Estimated by a model fitted to DFT

When Li(110) (Im-3m)/P2O5(100) (Pnma) is calculated with estimated r2SCAN+rVV10 (remark: this method failed a lab check: work of separation), the work per unit area to separate the interface into two free surfaces is 1.02 J m⁻².
We ran estimated r2SCAN+rVV10 on MgB2(10-11) (P6/mmm)/Zr2InN(10-10) (P6_3/mmc) and found that its work per unit area to separate the interface into two free surfaces is 1.66 J m⁻².
We ran estimated r2SCAN+rVV10 on RbHoO2(0001) (R-3m)/SrGa2Te4(110) (Cccm) and found that its work per unit area to separate the interface into two free surfaces is 0.58 J m⁻².
When V3B2(100) (P4/mbm)/ZnGeAs2(110) (I-42d) is calculated with estimated r2SCAN+rVV10 (remark: this method failed a lab check: work of separation), the work per unit area to separate the interface into two free surfaces is 2.67 J m⁻².